Approximate values from a learned model for possibly hypothetical materials (not first-principles results).

With ML-r2SCAN, we obtain for orthorhombic Y2Cu5Zn5 in Pmmm a lowest plasmon energy of 12.7 eV.

With ML-r2SCAN, we obtain for TiAgSi in P-6m2 a lowest plasmon energy of 15.6 eV.

With ML-r2SCAN, we obtain for ZrCoPdGa in F-43m a lowest plasmon energy of 14.8 eV.

Calculations on orthorhombic Sr2RhNiGa4 in Amm2 with ML-r2SCAN yield a lowest plasmon energy of 12.7 eV.

With ML-r2SCAN, we obtain for monoclinic Y4In2Te3AsAu2 in P2/m a lowest plasmon energy of 14.2 eV.

With ML-r2SCAN, we obtain for YPt2AuGe in P4/nmm a lowest plasmon energy of 13.4 eV.

Calculations on tetragonal Sc5SnS4 in I4/m with ML-r2SCAN yield a lowest plasmon energy of 17.8 eV.

With ML-r2SCAN, we obtain for orthorhombic Sr2NiP in Amm2 a lowest plasmon energy of 11.5 eV.

With ML-r2SCAN, we obtain for Hf2ZrIn in I4/mmm a lowest plasmon energy of 15.6 eV.

Calculations on tetragonal Zr2YBa in P4/mmm with ML-r2SCAN yield a lowest plasmon energy of 10.2 eV.

With ML-r2SCAN, we obtain for rhombohedral Hf6Zr2C in R-3m a lowest plasmon energy of 17.0 eV.

Calculations on tetragonal SbAsRu4 in P4/nmm with ML-r2SCAN yield a lowest plasmon energy of 21.1 eV.

With ML-r2SCAN, we obtain for rhombohedral ZrMn4Ir3 in R-3m a lowest plasmon energy of 15.4 eV.

With ML-r2SCAN, we obtain for monoclinic Pd2PtCu6 in C2/m a lowest plasmon energy of 15.2 eV.

Calculations on orthorhombic Ti3InO in Cmcm with ML-r2SCAN yield a lowest plasmon energy of 14.6 eV.

Calculations on tetragonal Hf3MgFe2 in P4/mmm with ML-r2SCAN yield a lowest plasmon energy of 16.1 eV.

Calculations on Zr6AuAg in I4/mmm with ML-r2SCAN yield a lowest plasmon energy of 14.8 eV.

With ML-r2SCAN, we obtain for cubic NbVIn2Fe4 in Fm-3m a lowest plasmon energy of 15.6 eV.

With ML-r2SCAN, we obtain for AcHf4C6 in Cmcm a lowest plasmon energy of 17.4 eV.

With ML-r2SCAN, we obtain for rhombohedral LaNi4BeMg2 in R-3m a lowest plasmon energy of 12.4 eV.

Calculations on orthorhombic Mn3Al4Ni9Ir8 in Immm with ML-r2SCAN yield a lowest plasmon energy of 20.8 eV.

Calculations on Dy6In2C in Fm-3m with ML-r2SCAN yield a lowest plasmon energy of 12.5 eV.

Calculations on Y2CoSi in Amm2 with ML-r2SCAN yield a lowest plasmon energy of 14.4 eV.

With ML-r2SCAN, we obtain for rhombohedral Mg2Co6GaSi in R-3m a lowest plasmon energy of 16.9 eV.

Calculations on monoclinic Ti4NSe5 in C2/m with ML-r2SCAN yield a lowest plasmon energy of 19.3 eV.

Calculations on orthorhombic V2NbAl in Cmcm with ML-r2SCAN yield a lowest plasmon energy of 19.3 eV.

With ML-r2SCAN, we obtain for hexagonal YbDyTmHfB8 in P6/mmm a lowest plasmon energy of 19.4 eV.

With ML-r2SCAN, we obtain for cubic Gd9Ta3Ti2Si7 in Pm-3n a lowest plasmon energy of 15.6 eV.

Calculations on hexagonal Y4Al3Ga2Si3Au24 in P63mc with ML-r2SCAN yield a lowest plasmon energy of 12.1 eV.

Calculations on monoclinic Mn4V3Si3Ni3Pd6 in P21/m with ML-r2SCAN yield a lowest plasmon energy of 16.6 eV.

Calculations on rhombohedral VPt6Sn5 in R3 with ML-r2SCAN yield a lowest plasmon energy of 14.9 eV.

With ML-r2SCAN, we obtain for hexagonal Sr8Sc10TaGa4 in P-62m a lowest plasmon energy of 11.0 eV.